Crystal & Space group & Case & Method & Remark & ΔE$_f$(q = +1) with the Fermi energy at the VBM [eV] \\
\hline
Mg2GeSe4 & Pnma & F on Se's site, in the growth that favours it most & ML-r2SCAN with HSE06 band edges & further charges may be stable & 0.37 \\
HgCd2F6 & Immm & F vacancy, in the growth that favours it most & ML-r2SCAN+rVV10 with HSE06 band edges & further charges may be stable & -2.38 \\
Bi$_6$PtO$_8$(AsO$_4$)$_2$ & No. 5 & Bi-on-Pt antisite defect, under the most favorable growth conditions for the defect & ML-r2SCAN with HSE06 band edges & further charges may be stable & 0.55 \\
ZrAuIn & No. 216 & H interstitial, under the most favorable growth conditions for the defect & ML-r2SCAN with HSE06 band edges & further charges may be stable & 0.94 \\
CaBr$_2$ (calcium bromide) & No. 62 & Br self-interstitial, under the most favorable growth conditions for the defect & ML-r2SCAN with HSE06 band edges & further charges may be stable & 0.78 \\
Ag$_3$Cu$_3$P$_2$S$_8$ & No. 1 & Ho incorporated on the Ag sublattice, under the most favorable growth conditions for the defect & ML-r2SCAN with HSE06 band edges & further charges may be stable & 1.75 \\
HgGa$_4$P$_4$Se & No. 160 & O incorporated on the P sublattice, under the most favorable growth conditions for the defect & ML-r2SCAN with HSE06 band edges & further charges may be stable & 1.64 \\
Mg2Ta2O7 & C2/m & C on O's site, in the growth that favours it most & ML-r2SCAN with HSE06 band edges & further charges may be stable & 1.25 \\
As$_2$S$_3$ (arsenic trisulfide) & No. 14 & F incorporated on the S sublattice, under the most favorable growth conditions for the defect & ML-r2SCAN+rVV10 with HSE06 band edges & further charges may be stable & -0.16 \\
xenotime terbium phosphate & - & Cl incorporated on the O sublattice, under the most favorable growth conditions for the defect & ML-r2SCAN with HSE06 band edges & further charges may be stable & -0.90 \\
ScAsO$_2$(SeO$_3$)$_2$ & No. 14 & Zr incorporated on the Sc sublattice, under the most favorable growth conditions for the defect & ML-r2SCAN with HSE06 band edges & further charges may be stable & -1.48 \\
KPrTe$_2$ & No. 227 & F incorporated on the Te sublattice, under the most favorable growth conditions for the defect & ML-r2SCAN+rVV10 with HSE06 band edges & further charges may be stable & -0.37 \\
Mg$_2$Sn$_2$As$_3$P & No. 5 & H interstitial, under the most favorable growth conditions for the defect & ML-r2SCAN+rVV10 with HSE06 band edges & further charges may be stable & 0.66 \\
Sr3BS10 & P63/mmc & O on S's site, in the growth that favours it most & ML-r2SCAN+rVV10 with HSE06 band edges & further charges may be stable & 0.92 \\
Sn2SiSe4 & P21/c & Cl on Se's site, in the growth that favours it most & ML-r2SCAN+rVV10 with HSE06 band edges & further charges may be stable & -0.29 \\
BaMg$_2$As$_2$ & No. 164 & Co incorporated on the Mg sublattice, under the most favorable growth conditions for the defect & ML-r2SCAN+rVV10 with HSE06 band edges & further charges may be stable & 0.86 \\